Predictions of a model fitted to DFT for possibly hypothetical materials (not simulated directly):

VB2O4 (C2/c), (001) surface, from the bulk band edges; ML-r²SCAN+U; ionization energy 5.02 eV
PdPb2 contact on silicon(001); ML-r²SCAN with HSE06 band edges (remark: this method failed a lab check); E_c − E_F at the interface 0.64 eV